Estimated by a model fitted to DFT

Formula	Functional	Remark	Work of separation [J/m²]
Fm-3m CeO2(110) on Pn-3m SiC2N4(110)	ML-r²SCAN+rVV10	-	0.62
iridium(001) on orthorhombic perovskite-type calcium titanate (001)	ML-r²SCAN+rVV10	this method failed a lab check: a work of adhesion's change between two substrates	1.54
hafnium dihydride (101) (I4/mmm)/yttrium disilicide (001) (I41/amd) junction	ML-r²SCAN+rVV10	-	2.28
CuAu(101) on ilmenite-type zinc metatitanate (10−14)	ML-r²SCAN+rVV10	this method failed a lab check: a work of adhesion's change between two substrates	1.02
Cs2PtC2(10-10) (P-3m1)/lanthanum oxysulfide (01-11) (P-3m1) junction	ML-r²SCAN+rVV10	-	0.24
copper(111) (Fm-3m)/Co2FeAl(111) (Fm-3m) junction	ML-r²SCAN+rVV10	-	3.52
aluminum(100) (Fm-3m)/titanium monoboride (101) (Pnma) junction	ML-r²SCAN+rVV10	-	3.5
lanthanum tristannide (110) (Pm-3m)/antimony trisulfide (100) (Pnma) junction	ML-r²SCAN+rVV10	this method failed a lab check: work of separation	0.76
Ibam Ti6Ge5(010) on P63/mmc Ho(0001)	ML-r²SCAN+rVV10	-	2.97
Pt3Te4(0001) (R-3m)/tellurium dioxide (110) (P41212) junction	ML-r²SCAN+rVV10	this method failed a lab check: work of separation	0.22
rhodium(001) on gallium oxide (0001) (corundum type)	ML-r²SCAN+rVV10	this method failed a lab check: a work of adhesion's change between two substrates	1.54
Fm-3m Rh(110) on I-42d CuAlS2(110)	ML-r²SCAN+rVV10	this method failed a lab check: work of separation	2.35
aluminum arsenide (100) (F-43m)/zinc tin phosphide (100) (I-42d) junction	ML-r²SCAN+rVV10	-	1.71
Pnma NiGe(101) on P-3m1 AgScSe2(0001)	ML-r²SCAN+rVV10	this method failed a lab check: work of separation	1.35
sodium(110) (Im-3m)/neodymium orthoborate (101) (Pnma) junction	ML-r²SCAN+rVV10	this method failed a lab check: work of separation	0.64
Zr(0001) on Ti2N(110) (anti-rutile structure)	ML-r²SCAN+rVV10	this method has passed no lab check, and failed one on pairs that react	3.52
Im-3m W(111) on P63/mmc Ta4AlC3(0001)	ML-r²SCAN+rVV10	-	4.68
Fd-3m ZrW2(111) on I4/mcm Zr2Ni(110)	ML-r²SCAN+rVV10	-	5.72
Pd5B2(100) (C2/c)/niobium(100) (Im-3m) junction	ML-r²SCAN+rVV10	-	4.14
cobalt monosilicide (100) (P213)/tetraindium tritelluride (010) (Pnnm) junction	ML-r²SCAN+rVV10	this method failed a lab check: work of separation	0.86
P42/mnm IrO2(100) on Cmcm ScGe(001)	ML-r²SCAN+rVV10	-	4.29
I4/mmm ZrAl3(101) on P-3m1 SrMg2As2(0001)	ML-r²SCAN+rVV10	this method failed a lab check: work of separation	1.18
tungsten(110) (Im-3m)/YAg(110) (Pm-3m) junction	ML-r²SCAN+rVV10	-	3.34
Al3Sc(111) on Ru-ended RuSi(111) (caesium chloride structure)	ML-r²SCAN+rVV10	this method has passed no lab check, and failed one on pairs that react	3.68
YMg(100) (Pm-3m)/calcium(111) (Fm-3m) junction	ML-r²SCAN+rVV10	-	1.31
IrGe(001) (Pnma)/hafnium(0001) (P63/mmc) junction	ML-r²SCAN+rVV10	-	4.43
platinum ditelluride (0001) (P-3m1)/cesium zirconium chloride (111) (Fm-3m) junction	ML-r²SCAN+rVV10	this method failed a lab check: work of separation	0.24
iron(110) on hafnium oxide (111) (baddeleyite type)	ML-r²SCAN+rVV10	this method failed a lab check: a work of adhesion's change between two substrates	1.55
boron nitride (0001) (P63/mmc)/tin sesquisulfide (001) (Pnma) junction	ML-r²SCAN+rVV10	-	0.23
titanium(0001) on zircon-type yttrium orthovanadate (100)	ML-r²SCAN+rVV10	this method failed a lab check: a work of adhesion's change between two substrates	2.9
CaPtO3(010) (Cmcm)/zirconia(100) (P42/nmc) junction	ML-r²SCAN+rVV10	-	1.35
Ru2B3(10-12) (P63/mmc)/hafnium(10-10) (P63/mmc) junction	ML-r²SCAN+rVV10	-	5.38